# ML estimates for known or invented materials

[ML-r2SCAN and HSE06] Cs2Al(NO3)5 (space group P3121): static permittivity = 4.56
[ML-r2SCAN+U and HSE06] Cu3Fe4As6O24 (space group P1): static permittivity = 10.3
[ML-r2SCAN and r2SCAN+rVV10] InGa3N4 (space group P-6m2): static permittivity = 10.7
[ML-r2SCAN meta-GGA] WTe7O24 (space group R-3): static permittivity = 17.9
[ML-r2SCAN and r2SCAN+rVV10] Rb3TbHo2TlCl13 (space group I4/mmm): static permittivity = 9.0
[ML-r2SCAN meta-GGA] BaAl4O7 (space group C2/c): static permittivity = 8.6
[ML-r2SCAN+U] Ca3Ni2O5 (space group Immm): static permittivity = 13.5
[ML-r2SCAN meta-GGA] Ba5Sr2Ge4N10 (space group Cm): static permittivity = 20.4